Estimates, from a fitted model

Columns: ML-estimated lattice parameter [Å]; ML-estimated formation enthalpy [eV/atom]
I4/mmm NdSi2As2 | 4.695, -0.69
Fm-3m Pd0.92Rh0.08 | 6.191, 0.01
P-4b2 KBi2GaO5 | 8.99, -1.62
Fm-3m MnLi2N | 4.274, -0.47
I4/mmm BaNa2O2 | 4.145, -2.06
P2_13 K7Ti2Nb3NO13 | 8.45, -2.58
Pm-3n Nb3.84Ge0.16 | 5.028, -0.07
P6/mmm LuZr2 | 4.888, -0.10
I4/mmm TaIn4 | 6.122, 0.00
Fm-3m Rh0.98Co0.02 | 4.323, 0.01
P-62m CeAlCo | 7.02, -0.48
Fd-3m MgTmCoO4 | 7.22, -2.79
P63 Y3CoAlS7 | 9.63, -1.85
Pm-3n Ti3Ni | 5.352, -0.25
I4_1/acd NaNdNb2O7 | 7.79, -3.06
Fm-3m Dy2Zr2O7 | 9.57, -3.84
I-43d NdLaC2.949 | 8.04, -0.38
F-43m PdCdSb | 6.45, -0.40
Fm-3m Rb2LiLaF6 | 7.30, -3.62
Pm-3m Ni3Cu0.3Ag0.7N0.91 | 4.088, 0.00
R-3m ErPdAl4Ge2 | 4.109, -0.59
F-43m MnFeSiNi | 5.825, -0.37
Pm-3m Fe3GaB | 4.444, -0.20
P213 GeW | 5.366, 0.00
Fm-3m CuAuPdRe | 4.429, 0.05
I-43d SrCo2S4 | 9.05, -0.95
I4_1/acd Ca14MgNi11 | 10.48, -0.15
P63/mcm Zr5Ti3O | 7.32, -0.73
P6_3mc Zn0.95Ni0.05S | 3.820, -1.01
Fd-3m MgZnY0.01Fe3.99O8 | 8.68, -1.95
R-3m SnSb0.3Bi1.7Te4 | 4.318, -0.25
Im-3m V0.51Ti0.49 | 3.088, -0.03